Machine-learning estimates, not calculations

Compound & Theory & Remark & Ideal work of separation [J m-2] \\
\hline
Ni$_5$Ge$_3$ (110)/HfIr$_3$ (111) & ML-estimated r2SCAN+rVV10 & - & 3.8 \\
Fm-3m Pd(100) on Fm-3m NbC(100) & ML-estimated r2SCAN+rVV10 & - & 3.14 \\
W(110) on Mo2B(101) (CuAl2 structure) & ML-estimated r2SCAN+rVV10 & this method has passed no lab check, and failed one on pairs that react & 5.31 \\
InAs (110)/Lu$_2$Sn$_2$O$_7$ (110) & ML-estimated r2SCAN+rVV10 & - & 0.74 \\
Ti$_3$AlC (100)/TlF (100) & ML-estimated r2SCAN+rVV10 & this method failed a lab check: work of separation & 0.6 \\
Pd (111)/NbSi$_2$ (0001) & ML-estimated r2SCAN+rVV10 & this method has passed no lab check, and failed one on pairs that react & 4.34 \\
P42/nmc HfO2(100) on P3121 GeO2(10-11) & ML-estimated r2SCAN+rVV10 & - & 2.38 \\
CuAl$_2$ (101)/Pd (111) & ML-estimated r2SCAN+rVV10 & - & 4.3 \\